Crystal, Method, Remark, W_sep [J m-2]
"cubic TaN (100) covered by ZnSe (100), coincidence cell 2", ML-r2SCAN+rVV10, this method failed a lab check, 1.05
InGaN2 (010) [wurtzite (10-10)] covered by CuScO2 (10-10), ML-r2SCAN+rVV10, this method failed a lab check, 1.28
"Fm-3m Pd(100) on R-3c NdAlO3(01-12), fit 2", ML-r2SCAN+rVV10, this method failed a lab check, 1.54
Si (100) covered by LaZn (111), ML-r2SCAN+rVV10, this method failed a lab check, 2.71
YCuO2 (11-20) covered by AlN (0001)B, ML-r2SCAN+rVV10, this method failed a lab check, 2.65
As2Te3 (001) covered by ScPt (110), ML-r2SCAN+rVV10, this method failed a lab check, 1.68
TiAl3 (001) covered by V3Si (100), ML-r2SCAN+rVV10, this method failed a lab check, 3.96
Fm-3m Ar(110) on Fm-3m Au(111), ML-r2SCAN+rVV10, this method failed a lab check, 0.28
"K2Te (111) covered by MgH2 (110), coincidence cell 2", ML-r2SCAN+rVV10, this method failed a lab check, 0.24
SrS2 (100) covered by BP (111)B, ML-r2SCAN+rVV10, this method failed a lab check, 1.43
Au (111) covered by Mo3Ga (100), ML-r2SCAN+rVV10, this method failed a lab check, 3.20
GaAs (110) covered by Mo5Si3 (110), ML-r2SCAN+rVV10, this method failed a lab check, 2.34
Fd-3m ZnGa2O4(111) on Fd-3m C(111), ML-r2SCAN+rVV10, this method failed a lab check, 2.47
ZnSiO3 (010) covered by Cs (110), ML-r2SCAN+rVV10, this method failed a lab check, 0.92
rhombohedral LaAlO3 (0001) covered by AuSn (0001), ML-r2SCAN+rVV10, this method failed a lab check, 0.80
Fm-3m ZrC(100) on P42/mnm MoO2(001), ML-r2SCAN+rVV10, this method failed a lab check, 1.98